Machine-learning estimates, not calculations

formula  space group  system  functional  result
4H-SiC  P63mc  B on C's site next to interstitial Cl  surrogate HSE06  binding energy of the complex for (B_C-Clᵢ)⁰ from B_C¹⁻ + Clᵢ¹⁺ (positive = bound) 1.45 eV
wurtzite GaN  P63mc  Ca on Ga's site next to Y on Ga's site  ML-estimated HSE06  binding energy of the complex for (Ca_Ga-Y_Ga)¹⁺ from Ca_Ga¹⁺ + Y_Ga⁰ (positive = bound) 0.07 eV
theta-Al₂O₃  -  Zn_Al–F_O pair  ML-estimated HSE06  binding energy of the complex for Fermi level at the valence band maximum (positive = bound) -0.01 eV
ZB GaAs  -  Mg_Ga–La_Ga pair  ML-HSE06  binding energy of the complex for neutral defects (positive = bound) 0.02 eV
zircon-type HfSiO₄  -  Ta_Hf–C_Si pair  ML-predicted HSE06  binding energy of the complex for (C_Si-Ta_Hf)⁵⁻ from C_Si²⁻ + Ta_Hf³⁻ (positive = bound) -0.62 eV
monoclinic HfO₂  -  Ta_Hf–K_Hf pair  ML-HSE06  binding energy of the complex for Fermi level at the host's own trapped hole's level (positive = bound) 0 eV
diamond cubic Si  -  interstitial vanadium atom neighboring antimony at a substitutional site  surrogate HSE06  binding energy of the complex for (Sb_Si-vanadiumᵢ)¹⁺ from Sb_Si¹⁺ + vanadiumᵢ⁰ (positive = bound) 0.15 eV
ZrHfO₄  Pc, no. 7  Y_Zr–Ta_Zr pair, alloy with ordered site occupancy  ML-predicted HSE06  binding energy of the complex for neutral defects (positive = bound) 4.33 eV
monoclinic ZrO2  P21/c  B on Zr's site next to Cd on Zr's site  estimated HSE06  binding energy of the complex for (B_Zr-Cd_Zr)³⁻ from B_Zr¹⁻ + Cd_Zr²⁻ (positive = bound) 0.14 eV
alpha-quartz SiO2  P3221  interstitial F next to interstitial O  ML-predicted HSE06  binding energy of the complex for Fermi level in the middle of the gap (positive = bound) 0.91 eV
diamond-cubic Ge  -  interstitial oxygen atom neighboring vanadium at a substitutional site  ML-predicted HSE06  binding energy of the complex for (vanadium_Ge-Oᵢ)¹⁻ from vanadium_Ge¹⁻ + Oᵢ⁰ (positive = bound) 0.51 eV
zinc-blende InP  F-43m  P on In's site next to Zr on In's site  ML-estimated HSE06  binding energy of the complex for Fermi level at the valence band maximum (positive = bound) -0.53 eV
β-Si₃N₄  P6₃/m, no. 176  P_Si–As_N pair  ML-predicted HSE06  binding energy of the complex for (As_N-P_Si)¹⁺ from As_N⁰ + P_Si¹⁺ (positive = bound) 0.67 eV
bixbyite In₂O₃  Ia3̄, no. 206  Ti_In–Fe_In pair  ML-estimated HSE06  binding energy of the complex for (Fe_In-Ti_In)¹⁺ from Fe_In⁰ + Ti_In¹⁺ (positive = bound) 0.05 eV
2H-AlN  -  Nᵢ–Sr_Al pair  estimated HSE06  binding energy of the complex for (Sr_Al-Nᵢ)²⁺ from Sr_Al¹⁺ + Nᵢ¹⁺ (positive = bound) 1.61 eV
wurtzite ZnO  P63mc  Be on Zn's site next to Li on Zn's site  ML-estimated HSE06  binding energy of the complex for Fermi level at the valence band maximum (positive = bound) 0.39 eV
MgO  Fm3̄m, no. 225  Naᵢ–Fᵢ pair  ML-HSE06  binding energy of the complex for (Fᵢ-Naᵢ)²⁺ from Fᵢ¹⁺ + Naᵢ¹⁺ (positive = bound) -0.12 eV